These calculated values have been blurred a little, so none is exact

When a nearest-neighbor pair of a Hf vacancy and Ti in place of one Hf atom in monoclinic HfO2 is calculated with approximate HSE06 (remark: Ti_Hf–v_Hf(-4) may not be converged; some electrons of Ti_Hf–v_Hf(-5) may be the host's own; Ti_Hf–v_Hf(-5) may not be converged; Ti_Hf–v_Hf can rearrange into a lower defect), the -4/-5 ionization level above the VBM is 4.82 eV.
When the 1NN complex of an extra H atom between lattice sites with Al occupying one Zr site in monoclinic ZrO2 in P21/c is calculated with approximate HSE06, the ε(0/-2) − E_V is 4.49 eV.